Machine-learning estimates, not calculations

Task: estimate the ML-estimated HSE06 result for a Cd atom occupying a Hf site paired with a Li atom at an interstitial site in HfO2 in Pca21 (remark: shallow levels aren't counted).
Answer: +1/0 ionization level above the VBM 0.91 eV

Task: estimate the ML-estimated HSE06 result for fluorine at a carbon site beside boron at a carbon site in 4H-SiC.
Answer: binding energy (attraction positive) for B_C(-1) + F_C(+3) → B_C–F_C(+2) 1.59 eV